ML-r2SCAN, from the Fermi surface predicts that RuRh3Pt12 [No. 123] has an average plasma frequency of 5.84 eV.

ML-DFT-r2SCAN gives TiSn2RuRh2S9 [No. 157] a bulk elastic modulus of 63 GPa.

ML-DFT-r2SCAN predicts that the amorphous Al2O3/largely disordered Ca interface (remark: a learned potential made the glass) has an unrelaxed Wad of 3.22 J m-2.

ML-DFT-HSE06 predicts that ScCu3S3 [P-31m] has an optical dielectric constant of 8.6.